Estimated by a model fitted to DFT

1. Fm-3m GeTe(100) on P-3m1 BaMg2P2(10-11): ML-r²SCAN+rVV10 interface separation energy 0.76 J m-2
2. Ti3Al(0001) [P63/mmc] on a PtGe2(010) [Pnnm] substrate: ML-r²SCAN+rVV10 interface separation energy 3.24 J m-2
3. Bi(0001) [R-3m] on a SrSn(010) [Cmcm] substrate: ML-r²SCAN+rVV10 interface separation energy 0.62 J m-2
4. Pmna PdP2O6(010) on P4/nmm SrHCl(001): ML-r²SCAN+rVV10 interface separation energy 0.46 J m-2